Wherever a method is named below, the value is a machine-learned estimate of what it would give, not a calculation or measurement. Some random noise has been added.

For the nearest-neighbour configuration of Re substituting for Ge and a vacant Ge site in SiGe, ordered as zinc blende (the real alloy is random), the neutral-state binding energy at the ML-predicted HSE06 level of theory is about 0.1 eV.
For the relaxed adhesion energy (work per area to split the interface, minimized over which surface keeps the impurity) of Sb(0001) deposited over P impurities at 2.4e14 cm⁻² on Sr-ended cubic perovskite-type SrMoO3(001) (remark: not checked against measurements), ML-predicted r2SCAN yields about 0.4 J/m².
[ML-predicted r2SCAN+rVV10] The relaxed work of separation (cost per unit area of detaching the film, with the impurity on the more favourable face) for a layer of Mo(110) on a substrate of V-ended cubic perovskite-type SrVO3(001) with S at a dose of 9.1e14 cm^-2 sandwiched between them (remark: this method has passed no lab check, and failed one on pairs that react) is 0.70 J/m².
We report the ML-predicted r2SCAN relaxed separation energy per unit area for Sb(0001) bonded to C54-type TiSi2(001) with 11.7 atoms of S per square nanometre in between (remark: not checked against measurements) as about 0.0 J/m2.
Question: For Cl at an interstitial site at the Si(001) face beneath a layer of W (remark: an idealized interface), what is the dopant segregation energy in ML-predicted r2SCAN? Answer: about -4.0 eV.
For one O atom in place of a host S atom and one Cl atom in place of a host S atom side by side in WS2 (P63/mmc), the neutral binding energy (referenced to the two isolated neutral defects, positive if pairing is favoured) at the ML-predicted HSE06 level of theory is about 0.3 eV.
For the nearest-neighbour configuration of C substituting for O and Cl substituting for O in β-Ga2O3, the neutral-pair binding energy at the ML-predicted HSE06 level of theory is 2.0 eV.
We consider Zn on the W sublattice with an adsorbed Mn atom as its nearest neighbour in monolayer WSe2, for which the ML-predicted HSE06 pairing energy (isolated neutral defects minus neutral pair, positive if bound) is 3.6 eV.
The entry for one Cu atom in an interstitial position at the interface between Sb and Si(111) (remark: an idealized interface) records the ML-predicted r2SCAN interface segregation energy as about -1.1 eV.
Next is a vacancy with two P on neighbouring lattice sites in germanium with the N_i defect attached, where ML-predicted HSE06 puts the interstitial detachment energy (cost of moving the added interstitial far from the cluster, all species neutral) at 2.5 eV.
What does ML-predicted HSE06 give for the pair binding energy of a defect pair in Si with substitutional Zn next to interstitial Hf (remark: all defects neutral)? about 2.1 eV.
